Estimated by a model fitted to DFT

HfZrO4 in Pc, one N atom in place of a host O atom immediately neighbouring a single Be atom replacing Hf, an ordered alloy by ML-predicted HSE06 (remark: shallow levels aren't counted) => +1/0 charge-state transition energy above the VBM 2.51 eV
HfO2 in Pca21, single In atom replacing Hf next to substitutional Sc on the Hf site by surrogate HSE06 (remark: shallow levels aren't counted) => E(0/-2) − E_VBM 1.14 eV
3C-SiC, N_C-Zn_C pair by surrogate HSE06 (remark: shallow levels aren't counted) => +2/+1 ionization level above the VBM 0.19 eV
zinc-blende SiGe, one Se atom in place of a host Ge atom immediately neighbouring one B atom in place of a host Ge atom, an ordered alloy by ML-estimated HSE06 (remark: shallow levels aren't counted) => transition level above valence band (0/-1) 1 eV
fluorite CaF2, Se_F-K_i pair by estimated HSE06 (remark: shallow levels aren't counted) => +3/+2 ionization level above the VBM 1.6 eV
InGaZnO4 in P2/m, Ba on the Zn sublattice and substitutional S on the O site side by side, an ordered alloy by estimated HSE06 (remark: shallow levels aren't counted) => transition level for +4/+2 relative to the VBM 0.75 eV
wurtzite AlN, C occupying one N site with O at an interstitial site as its nearest neighbour by estimated HSE06 (remark: shallow levels aren't counted) => transition level above valence band (+5/+4) 0.1 eV
MgO in Fm-3m, I_O-V_O complex by surrogate HSE06 (remark: shallow levels aren't counted) => E(+2/+1) − E_VBM 3.33 eV
wurtzite GaN in P63mc, interstitial N paired with the Ga vacancy at nearest-neighbour distance by ML-estimated HSE06 (remark: shallow levels aren't counted) => transition level above valence band (0/-1) 2.23 eV
Si2N2O in Cmc21, B-on-Si substitution adjacent to Co at an interstitial site by estimated HSE06 (remark: shallow levels aren't counted) => -1/-2 level, VBM-referenced 5.87 eV
hexagonal La2O3, C_La substitution paired with nitrogen substituting for oxygen by ML-predicted HSE06 (remark: shallow levels aren't counted) => +4/+3 level, VBM-referenced 2.07 eV
sapphire (Al2O3), Cd_Al-Cu_i complex by ML-predicted HSE06 (remark: shallow levels aren't counted) => energy of the +2/+1 transition above the valence band top 1.12 eV
wurtzite BeO, interstitial Cl atom in the first coordination shell of one Li atom in an interstitial position by estimated HSE06 (remark: shallow levels aren't counted) => (0/-2) level measured from the valence band maximum 8.27 eV
bixbyite In2O3, single Co interstitial directly beside a single H interstitial by ML-predicted HSE06 (remark: shallow levels aren't counted) => transition level above valence band (+3/+2) 1.52 eV
c-BN, Ge_B-O_N pair by surrogate HSE06 (remark: shallow levels aren't counted) => transition level for +2/+1 relative to the VBM 2.94 eV
alpha-quartz SiO2 in P3221, 1NN complex of the O interstitial with the Se_O substitutional defect by estimated HSE06 (remark: shallow levels aren't counted) => ε(0/-2) above the valence band maximum 5.15 eV